Estimated by a model fitted to DFT

compound	method	remark	work of separation [J/m²]
RuSi(100) covered by bcc W(100)	estimated r2SCAN+rVV10	this method failed a lab check: work of separation	4.93
perovskite CaSnO₃(010) covered by cubic CdS(110)	estimated r2SCAN+rVV10	-	0.67
YRh₂(110) covered by Ti₅Si₃(10-10)	estimated r2SCAN+rVV10	-	5.06
P63/mmc C(0001) on Pm-3m TiRe(111)	estimated r2SCAN+rVV10	-	2.03
monoclinic HfO₂(10-1) covered by CrO₂(101)	estimated r2SCAN+rVV10	this method failed a lab check: work of separation	2.14
AgGaSe₂(103) covered by MnAs(10-10)	estimated r2SCAN+rVV10	this method failed a lab check: work of separation	0.91
Ca₄Bi₂O(001) covered by MgCN₂(01-12)	estimated r2SCAN+rVV10	-	0.5
ZrSi(111) (FeB structure) covered by Ce(111)	estimated r2SCAN+rVV10	this method has passed no lab check, and failed one on pairs that react	2.61